Within ML-r2SCAN meta-GGA, the La-Mn-Zn compound La₂Mn₂Zn (space group C2/c, #15) is found to have a reflectance at a wavelength of 650 nm of 61.5 %.
the Sr-Ca-Pd-Au compound SrCaPdAu (space group F-43m, #216) was studied in ML-r2SCAN meta-GGA, where its reflectance at a wavelength of 650 nm equals 62.0 %.
Hf2AgN (space group Cmcm) was studied in ML-r2SCAN meta-GGA, where its reflectance at a wavelength of 650 nm equals 56.7 %.
Within ML-r2SCAN meta-GGA, the Y-Ti-Ni compound Y₃Ti₄Ni₂ (space group C2/m, #12) is found to have a reflectance at a wavelength of 650 nm of 55.5 %.
Within ML-r2SCAN meta-GGA, the Hf-Cu-Zn compound HfCu₂Zn₃ (space group Imm2, #44) is found to have a reflectance at a wavelength of 650 nm of 64.0 %.
Within ML-r2SCAN meta-GGA, the Pt-Ga-In compound Pt₅GaIn (space group P4/mmm, #123) is found to have a reflectance at a wavelength of 650 nm of 61.7 %.
Cu3Au2In2 (space group C2/m) was studied in ML-r2SCAN meta-GGA, where its reflectance at a wavelength of 650 nm equals 75.6 %.
the strontium gold phosphide SrAu₅P (space group P-31m, #162) was studied in ML-r2SCAN meta-GGA, where its reflectance at a wavelength of 650 nm equals 55.5 %.
the barium manganese indium silicide BaMn₄In₃Si₂ (space group Cm, #8) was studied in ML-r2SCAN meta-GGA, where its reflectance at a wavelength of 650 nm equals 53.1 %.
B1 Rh7 Ru2 Y4 Zr2 (space group P4mm, #99) was studied in ML-r2SCAN meta-GGA, where its reflectance at a wavelength of 650 nm equals 53.2 %.
Within ML-r2SCAN meta-GGA, the Y-Co-In compound YCo₄In₆ (space group I-42m, #121) is found to have a reflectance at a wavelength of 650 nm of 53.5 %.
the Ga-Ni-Ag compound Ga₃Ni₂Ag (space group R-3m, #166) was studied in ML-r2SCAN meta-GGA, where its reflectance at a wavelength of 650 nm equals 56.5 %.